These calculated values have been blurred a little, so none is exact

| crystal | system | functional | result |
|---|---|---|---|
| monoclinic HfO2 | F_O substitution paired with substitutional Ti on the Hf sublattice | approximate HSE06 | reaction energy gain for F_O(+1) + Ti_Hf(-1) → F_O–Ti_Hf(0) 0.78 eV |
| wurtzite GaN | C on N's site next to P on N's site | approximate HSE06 | E(+3/+1) − E_VBM 0.38 eV |
| 4H-SiC | boron atom occupying a silicon site beside a boron atom occupying a carbon site | approximate HSE06 | fixed-charge binding energy for B_C(0) + B_Si(-1) → B_C–B_Si(-1) 0.49 eV |